# Neural-network predictions for real and hypothetical materials

ML-r2SCAN+rVV10 with HSE06 band edges run on Ba3W2O9(01-12) covered by Lu2O3(110) finished: Ev(Lu2O3) - Ev(Ba3W2O9) = 0.89 eV
ML-r²SCAN run on Zn (space group Fm-3m), dilute Al solute finished: ΔH_sol (elemental solute reference) = 0.05 eV
ML-r2SCAN+rVV10 with HSE06 band edges run on LaRh2(110) on AgAlTe2(110), coincidence cell 2 (remark: this method failed a lab check) finished: n-type SBH = 1.05 eV
ML-r2SCAN+rVV10 run on W8Zn3Se16 (0001) surface (space group P-3m1, trigonal) finished: ionization energy = 4.97 eV
ML-HSE06+SOC run on InxGa1−xAs (x = 0.9375)/In0.125Al0.75Ga0.125As0.0625P0.0625Sb0.875 heterojunction on a (001) AlSb substrate (remark: this method failed a lab check) finished: Ec(In0.125Al0.75Ga0.125As0.0625P0.0625Sb0.875) - Ec(In0.9375Ga0.0625As) = 1.41 eV
ML-HSE06 run on Zn(As3)F (space group P63/mmc) finished: electronic dielectric constant = 8.8
ML-r²SCAN run on CaSbO2Cl (010) surface (space group Cmcm, orthorhombic) finished: surface energy per unit area = 0.41 J m⁻²
ML-r²SCAN run on Pt5RbGe2 (space group P4/mmm, tetragonal) finished: bulk elastic modulus = 57 GPa